# Machine-learning estimates for possibly hypothetical materials

La2VAu3 (P63/mmc) by ML-r2SCAN meta-GGA → plasma frequency ωp 2.4 eV
Ba4Cu5Sn12Zn15 (21-31) (P-62m) by ML-r2SCAN meta-GGA → E_surf 0.7 J/m²
ordered Ga0.5In0.5Sb (P-4m2), V_Sb defect by ML-r2SCAN+rVV10 with HSE06 band edges (remark: further charges may be stable) → (0/1+) donor level above the valence band 0.3 eV
YV2NbB3 (Cmcm), (100) surface by ML-r2SCAN meta-GGA → vacuum work function 3.5 eV